Estimated by a model fitted to DFT

Within ML-estimated r2SCAN+rVV10, cubic Rh (111)/orthorhombic CaAg (001) is found to have a work of separation of 2.8 J/m².
cubic HoRh (100)/rhombohedral InSe (0001) was studied in ML-estimated r2SCAN+rVV10 (remark: this method failed a lab check: work of separation), where its work of separation equals 1.9 J/m².
Within ML-estimated r2SCAN+rVV10, cubic ZrN (100)/tetragonal AlGaAs2 (112) [zincblende (110)] (remark: this method failed a lab check: work of separation) is found to have a work of separation of 1.3 J/m².
cubic Rh2P (110)/hexagonal MoN (10-11) was studied in ML-estimated r2SCAN+rVV10, where its work of separation equals 3 J/m².
cubic HfN (100)/tetragonal MnIr (112) was studied in ML-estimated r2SCAN+rVV10, where its work of separation equals 3.1 J/m².
Within ML-estimated r2SCAN+rVV10, cubic Ni3Si (111)/rhombohedral Sb (0001) is found to have a work of separation of 1.6 J/m².
Within ML-estimated r2SCAN+rVV10, rhombohedral AgInO2 (01-12)/rhombohedral KPrTe2 (10-14) is found to have a work of separation of 0.8 J/m².
Within ML-estimated r2SCAN+rVV10, hexagonal YCuO2 (10-10)/trigonal La2O3 (0001) is found to have a work of separation of 1.5 J/m².
trigonal Ag2F (01-11)/orthorhombic V3B4 (110) was studied in ML-estimated r2SCAN+rVV10, where its work of separation equals 2.4 J/m².
cubic PdCu3 (110)/cubic TiIr3 (100) was studied in ML-estimated r2SCAN+rVV10, where its work of separation equals 4.5 J/m².
Pm-3m LuPd(110) on P6/mmm ZrB2(10-11) was studied in ML-estimated r2SCAN+rVV10, where its work of separation equals 2.8 J/m².
orthorhombic Nb2B3 (010)/orthorhombic ZnCl2 (110) was studied in ML-estimated r2SCAN+rVV10 (remark: this method failed a lab check: work of separation), where its work of separation equals 1.4 J/m².
Within ML-estimated r2SCAN+rVV10, cubic Au (110)/tetragonal TlInSe2 (211) (remark: this method failed a lab check: work of separation) is found to have a work of separation of 1 J/m².
cubic Au (111)/cubic TiN (100) was studied in ML-estimated r2SCAN+rVV10, where its work of separation equals 1.6 J/m².
orthorhombic CrB (010)/orthorhombic BeO2H2 (001) was studied in ML-estimated r2SCAN+rVV10 (remark: this method failed a lab check: work of separation), where its work of separation equals 0.8 J/m².
Within ML-estimated r2SCAN+rVV10, cubic LiTl (100)/cubic YPt3 (100) is found to have a work of separation of 3.2 J/m².